Machine-learning estimates for possibly hypothetical materials.

Formula  Symmetry  System  Functional  Result
AgCu2TaS4  I-42m  -  ML-DFT-r2SCAN  mean lattice thermal conductivity with one isotope of each element at 300 K by the Boltzmann equation in r2SCAN 1.2 W/(m K)
Ba8FeNb6O24  C2/m  at 300 K  ML-r²SCAN+U  isotopically pure lattice thermal conductivity 2.5 W/(m K)
C3H6BiN9O  P21/c  at 300 K  ML-DFT-r2SCAN  isotopically pure lattice thermal conductivity 1.2 W/(m K)
Ag<sub>8</sub>Ca<sub>4</sub>Sr<sub>3</sub>BaAs<sub>8</sub>  P-1, no. 2  at 300 K  ML-DFT-r2SCAN  isotopically pure lattice thermal conductivity 0.9 W/(m K)
NaPaSb2  I41cd  temperature: 300  ML-r²SCAN+rVV10  mean lattice thermal conductivity with one isotope of each element at 300 K by the Boltzmann equation in r2SCAN 3.2 W/(m K)
lithium lanthanum magnesium hydride (LiLaMgH<sub>6</sub>)  F-43m, no. 216  temperature: 300  ML-DFT-r2SCAN  mean lattice thermal conductivity with one isotope of each element at 300 K by the Boltzmann equation in r2SCAN 4 W/(m K)
RbNiF<sub>3</sub> (rubidium nickel trifluoride)  P4<sub>2</sub>/mnm, no. 136  at 300 K  ML-r²SCAN+U+rVV10  isotopically pure lattice thermal conductivity 4 W/(m K)
beryllium chromium sulfide (BeCr<sub>2</sub>S<sub>4</sub>)  Fd-3m, no. 227  -  ML-r²SCAN+rVV10  mean lattice thermal conductivity with one isotope of each element at 300 K by the Boltzmann equation in r2SCAN 32 W/(m K)